Machine-learning estimates, not calculations

With ML-predicted HSE06, we obtain for the Mg_Mo-N_S pair in bulk 2H-MoS2 (remark: shallow levels aren't counted) a depth of the -1/-2 level below the CBM of 0.59 eV.

Calculations on the P_B substitutional defect as a nearest neighbour of a single B atom replacing As in c-BAs with ML-predicted HSE06 yield a binding energy (positive if they attract) (B_As(-2) + P_B(+1) → B_As–P_B(-1)) of 2.22 eV.

With surrogate HSE06, we obtain for the B_In-Re_In complex in zinc-blende InP (remark: shallow levels aren't counted) a +2/+1 ionization level above the VBM of 0.64 eV.

Calculations on Cu migration by the interstitial mechanism in Ge (space group Fd-3m) (diamond-cubic, charge +2) with estimated r2SCAN yield a migration energy of 0.16 eV.

Calculations on B on C's site next to Ba on Si's site in 4H-SiC with ML-predicted HSE06 (remark: shallow levels aren't counted) yield a -1/-2 level, VBM-referenced of 2.42 eV.

With estimated HSE06, we obtain for B substituting for C next to interstitial Li in diamond a binding energy with pair and constituents neutral of 6.13 eV.

With estimated HSE06, we obtain for C on O's site next to interstitial Fe in fluorite CeO2 (remark: shallow levels aren't counted) a thermodynamic charge transition level (+6/+4) from the valence band of 1.75 eV.

With ML-estimated HSE06, we obtain for a nearest-neighbor pair of a scandium atom occupying a gallium site and copper at a gallium site in wurtzite GaN (space group P63mc) a Fermi-level-dependent binding energy at mid-gap of 0.08 eV.

With ML-estimated r2SCAN, we obtain for the I_Ni–V_Ni complex in NiSi (space group Pnma) (orthorhombic) a migration barrier of 2.4 eV.

With surrogate HSE06, we obtain for Ba replacing a Hf atom paired with an extra, interstitial Fe atom in HfO2 (space group Pca21) a pair binding energy at total charge -4 of 0.02 eV.

Calculations on Re_Ga + V_Ga complex, q = +1 in zinc-blende GaAs with ML-estimated HSE06 yield a diffusion barrier of 2.45 eV.

With ML-estimated r2SCAN, we obtain for Se migration by the vacancy mechanism in Ag (space group Fm-3m) (fcc, on Ag's site, paired with a vacancy of Ag) a hopping barrier for long-range diffusion of 0.54 eV.

Calculations on the Cl_Te-Si_Cd complex in zinc-blende CdTe (space group F-43m) with ML-predicted HSE06 (remark: shallow levels aren't counted) yield a transition level above valence band (+3/+1) of 0.7 eV.

Calculations on a complex of interstitial Al and Te at a site normally held by N at nearest-neighbour separation in wurtzite AlN (space group P63mc) with ML-HSE06 yield a neutral complex dissociation energy of 1.82 eV.

Calculations on yttrium at an aluminum site next to an extra, interstitial nickel atom in theta-Al2O3 with ML-predicted HSE06 yield a binding energy associated with Y_Al(0) + Ni_i(+1) → Y_Al–Ni_i(+1) of 0.22 eV.

With surrogate HSE06, we obtain for Mg migration by the interstitial mechanism in SnO (space group P4/nmm) (tetragonal, charge +2) a migration enthalpy of 0.62 eV.

With ML-HSE06, we obtain for a complex of Mn on the Zn site and a P atom occupying a Zn site in zinc-blende ZnS a fixed-charge binding energy for Mn_Zn(0) + P_Zn(0) → Mn_Zn–P_Zn(0) of 0.57 eV.

Calculations on the first-neighbour pair formed by As substituting for O and Sc at a site normally held by Ti in anatase TiO2 with ML-HSE06 yield a complex binding energy, As_O(+5) + Sc_Ti(-1) → As_O–Sc_Ti(+4) of 0.78 eV.

With surrogate HSE06, we obtain for Sn occupying one Ga site and Mn at an interstitial site on neighbouring sites in CuAu-I ordered InGaAs2 (space group P-4m2) (an ordered alloy) a binding energy for Sn_Ga(+1) + Mn_i(0) → Sn_Ga–Mn_i(+1) of 0.05 eV.

With ML-estimated HSE06, we obtain for substitutional yttrium on the silicon sublattice beside gallium in place of one silicon atom in diamond cubic Si (space group Fd-3m) a binding energy associated with Ga_Si(-1) + Y_Si(0) → Ga_Si–Y_Si(-1) of 0.49 eV.

Calculations on the C interstitial adjacent to the C interstitial in hexagonal La2O3 (space group P-3m1) with ML-estimated HSE06 yield a fixed-charge binding energy for C_i(-2) + C_i(-2) → C_i–C_i(-4) of 0.43 eV.

Calculations on a nearest-neighbor pair of La at a Ga site and a Cd atom occupying a Ga site in β-Ga2O3 with ML-HSE06 yield an energy released by the reaction Cd_Ga(+1) + La_Ga(0) → Cd_Ga–La_Ga(+1) of 0.32 eV.

With ML-predicted r2SCAN, we obtain for Se migration by the interstitial mechanism in ZrO2 (space group P21/c) (monoclinic, charge +2) a rate-limiting migration barrier of 2.5 eV.

With ML-HSE06, we obtain for the C-on-O substitution in the first coordination shell of substitutional B on the Mg site in MgO (space group Fm-3m) a binding energy in the neutral charge state of 4.82 eV.

With ML-HSE06, we obtain for a nearest-neighbor pair of an extra, interstitial F atom and Zr substituting for Zn in zinc-blende ZnSe a binding energy for E_F pinned at mid-gap of 1.08 eV.

Calculations on the Ca_Ti-Zn_Sr pair in tetragonal SrTiO3 with ML-HSE06 yield a binding energy (positive if they attract) (Ca_Ti(-2) + Zn_Sr(0) → Ca_Ti–Zn_Sr(-2)) of 0.3 eV.

Calculations on W on the Sc sublattice adjacent to W substituting for Sc in bixbyite Sc2O3 with ML-HSE06 (remark: shallow levels aren't counted) yield a E(0/-1) − E_VBM of 4.97 eV.

With estimated HSE06, we obtain for B on the In site paired with F at an O site in crystalline InGaZnO4, with Ga and Zn ordered in rows a neutral-state association energy of 0.62 eV.

Calculations on a copper atom occupying a boron site next to a boron vacancy in bulk hexagonal BN with estimated HSE06 yield a binding energy in the neutral charge state of 3.26 eV.

Calculations on a complex of substitutional Si on the Zn site and the As-on-O substitution at nearest-neighbour separation in B4 ZnO with ML-predicted HSE06 yield a binding energy of the pair in charge state +2 of 0.39 eV.

Calculations on a complex of Ge substituting for In and K at an In site in bixbyite In2O3 with ML-HSE06 yield a binding energy for E_F pinned at mid-gap of 1.12 eV.

With surrogate HSE, we obtain for a W vacancy next to a vanadium interstitial defect in 2H-WS₂ (remark: shallow levels aren't counted) an acceptor ionization energy (0/1−) of 0.31 eV.